Estimates for ideal, clean interfaces

{"formula": "Fm-3m Cu(100) on P63/mmc MnAs(10-10)", "xc": "ML-predicted r2SCAN+rVV10", "separation work [J/m²]": 1.98}
{"formula": "L12 ScRh3 (110)/cubic CoGa (110) interface", "xc": "ML-predicted r2SCAN+rVV10", "separation work [J/m²]": 4.12}
{"formula": "MAX-phase Ti2GaN (0001)/trigonal CaCd2P2 (10-11) interface", "xc": "ML-predicted r2SCAN+rVV10", "remark": "this method failed a lab check: work of separation", "separation work [J/m²]": 2.77}
{"formula": "P4/mmm PdHg(101) on Pm-3m BaMoO3(111)", "xc": "ML-predicted r2SCAN+rVV10", "separation work [J/m²]": 2.31}
{"formula": "A15 trichromium silicide (110)/monoclinic CuAl (11-2) interface", "xc": "ML-predicted r2SCAN+rVV10", "separation work [J/m²]": 4.77}
{"formula": "CsCl-type YbPd (111)/cubic ZrMo2 (111) interface", "xc": "ML-predicted r2SCAN+rVV10", "separation work [J/m²]": 3.65}
{"formula": "rhombohedral Bi4Te3 (10-14)/rhombohedral RbNdSe2 (0001) interface", "xc": "ML-predicted r2SCAN+rVV10", "separation work [J/m²]": 0.4}
{"formula": "α-Ga (001)/tetragonal Rb2HgO2 (101) interface", "xc": "ML-predicted r2SCAN+rVV10", "remark": "this method failed a lab check: work of separation", "separation work [J/m²]": 0.71}
{"formula": "cubic vanadium nitride (100)/NaCl-type sodium iodide (100) interface", "xc": "ML-predicted r2SCAN+rVV10", "remark": "this method failed a lab check: work of separation", "separation work [J/m²]": 0.34}
{"formula": "cubic scandium antimonide (100)/cubic ZrRu (100) interface", "xc": "ML-predicted r2SCAN+rVV10", "separation work [J/m²]": 2.89}
{"formula": "cubic LaMg2 (100)/cubic indium arsenide (100) interface", "xc": "ML-predicted r2SCAN+rVV10", "remark": "this method failed a lab check: work of separation", "separation work [J/m²]": 2.77}
{"formula": "interface between cerium (111) and N-terminated tantalum nitride (0001) (tungsten carbide structure)", "xc": "ML-predicted r2SCAN+rVV10", "remark": "this method has passed no lab check, and failed one on pairs that react", "ideal work of separation (W_sep) [J/m²]": 5.56}